Estimated by a model fitted to DFT

zinc-blende AlAs, interstitial Li adjacent to Cl at a site normally held by As | ML-HSE06 | binding energy with the Fermi level at the valence band's top -0.75 eV
m-ZrO2, Ga atom occupying a Zr site next to an O_i interstitial | estimated HSE06 | stabilization energy of the pair in Ga_Zr(-1) + O_i(+1) → Ga_Zr–O_i(0) 0.96 eV
diamond, As on C's site next to F on C's site | surrogate HSE06 | pair binding energy at total charge +2 0.55 eV
α-Al2O3 in R-3c, Fe_Al-Lu_Al pair | surrogate HSE06 | pair binding energy (Fe_Al(+2) + Lu_Al(0) → Fe_Al–Lu_Al(+2)) 0.21 eV
cuprite Cu2O, Sc replacing a Cu atom paired with a Fe_i interstitial | estimated HSE06 | binding energy of the +1 complex 0.41 eV
3C-SiC, extra Cu atom between lattice sites immediately neighbouring the V_Si defect | ML-estimated HSE06 | binding energy for v_Si(0) + Cu_i(+1) → v_Si–Cu_i(+1) 1.9 eV
zinc-blende CdTe, nearest-neighbour pair of the In-on-Cd substitution and one Nb atom in place of a host Cd atom | surrogate HSE06 | binding energy (attraction positive) for In_Cd(+1) + Nb_Cd(+1) → In_Cd–Nb_Cd(+2) -0.18 eV
monoclinic HfO2, 1NN complex of the N_i defect with In occupying one Hf site | ML-estimated HSE06 | binding energy for In_Hf(-1) + N_i(+1) → In_Hf–N_i(0) 0.59 eV
wurtzite GaN, first-neighbour pair formed by S on the N sublattice and a single Cu interstitial | estimated HSE06 | binding energy (positive if they attract) (Fermi level at the conduction band's bottom) 0.81 eV
β-Ga2O3 in C2/m, complex of a Hf atom occupying a Ga site and an extra, interstitial N atom | ML-HSE06 | binding energy for all-neutral constituents 2.31 eV
ZnO (zinc oxide), vanadium interstitial next to a Cu interstitial | ML-estimated HSE06 | binding energy Eb for (Cu_i–vanadium_i)[+1] from Cu_i[+1] + vanadium_i[+1] + e⁻ (energy released on pairing) 0.07 eV
α-quartz SiO2 in P3221, vacancy on the O site paired with a Na atom at an interstitial site | surrogate HSE06 | charge-neutral pair binding energy 1.35 eV